Surrogate-model predictions

orthorhombic Ag<sub>2</sub>SiO<sub>3</sub>(001)/cubic BP(100) interface
functional: ML-r2SCAN+rVV10
work of separation: 2.22 J/m²

P-62m Yb3Si5(10-11) on I41md NbP(101)
functional: ML-r2SCAN+rVV10
work of separation: 2.42 J/m²

rhombohedral RbDyO<sub>2</sub>(10-14)/tetragonal CuGaS<sub>2</sub>(110) interface
functional: ML-r2SCAN+rVV10
work of separation: 0.79 J/m²

orthorhombic P<sub>2</sub>O<sub>5</sub>(100)/monoclinic LuTaO<sub>4</sub>(010) interface
functional: ML-r2SCAN+rVV10
work of separation: 0.29 J/m²

P-3m1 BaMg2Sb2(0001) on R-3m KYS2(0001)
functional: ML-r2SCAN+rVV10
work of separation: 0.23 J/m²

Pm-3m YPd3(111) on Fm-3m Rb2PtCl6(100)
functional: ML-r2SCAN+rVV10
remark: this method failed a lab check: work of separation
work of separation: 0.53 J/m²

Pa-3 PdAs2(100) on Pm-3m CsPbBr3(100)
functional: ML-r2SCAN+rVV10
remark: this method failed a lab check: work of separation
work of separation: 0.49 J/m²

orthorhombic GdScO<sub>3</sub>(001)/tetragonal Sr<sub>2</sub>TiO<sub>4</sub>(001) interface
functional: ML-r2SCAN+rVV10
work of separation: 1.05 J/m²